Machine-learning estimates, not calculations

Q: What does estimated r2SCAN+rVV10 give for the hexagonal Zr<sub>5</sub>Al<sub>3</sub>C(10-10)/CsCl-type TlCl(100) interface (remark: this method failed a lab check: work of separation)?
A: The work of separation W<sub>sep</sub> is 0.6 J/m².

Q: What does estimated r2SCAN+rVV10 give for the rhombohedral NiS(11-20)/face-centered cubic Ag(100) interface?
A: The work of separation W<sub>sep</sub> is 1.4 J/m².

Task: estimate the estimated r2SCAN+rVV10 result for P63/mmc AuSn(10-11) on Cmcm LaRh(010).
Answer: work of separation W<sub>sep</sub> 2.3 J/m²

Task: estimate the estimated r2SCAN+rVV10 result for the cubic Mo<sub>3</sub>Ga(110)/cubic Nb<sub>3</sub>Pt(110) interface.
Answer: work of separation W<sub>sep</sub> 6.3 J/m²

Q: What does estimated r2SCAN+rVV10 give for the α-Pt<sub>2</sub>Si(112)/rutile CoF<sub>2</sub>(100) interface (remark: this method failed a lab check: work of separation)?
A: The work of separation W<sub>sep</sub> is 0.6 J/m².

Task: estimate the estimated r2SCAN+rVV10 result for the hexagonal LaCu<sub>2</sub>(10-10)/antifluorite Li<sub>2</sub>O(111) interface (remark: this method failed a lab check: work of separation).
Answer: work of separation W<sub>sep</sub> 0.8 J/m²

Task: estimate the estimated r2SCAN+rVV10 result for Pnma Ni3B(010) on Cmce Bi2TeO6(110) (remark: this method failed a lab check: work of separation).
Answer: work of separation W<sub>sep</sub> 2.8 J/m²

Q: What does estimated r2SCAN+rVV10 give for Co(0001) on scheelite-structured SrMoO<sub>4</sub>(112) (remark: this method failed a lab check: a work of adhesion's change between two substrates)?
A: The work of separation W<sub>sep</sub> is 0.8 J/m².

Q: What does estimated r2SCAN+rVV10 give for the cubic TlBr(110)/trigonal BaMg<sub>2</sub>P<sub>2</sub>(0001) interface?
A: The work of separation W<sub>sep</sub> is 0.6 J/m².

Task: estimate the estimated r2SCAN+rVV10 result for Im-3m V(110) on Fm-3m KBr(110) (remark: this method failed a lab check: work of separation).
Answer: work of separation W<sub>sep</sub> 0.5 J/m²

Task: estimate the estimated r2SCAN+rVV10 result for the hexagonal Co(10-11)/NaCl-type ThGe(100) interface.
Answer: work of separation W<sub>sep</sub> 3.1 J/m²

Q: What does estimated r2SCAN+rVV10 give for the cubic CoSi<sub>2</sub>(110)/cubic LiZn(110) interface?
A: The work of separation W<sub>sep</sub> is 2.6 J/m².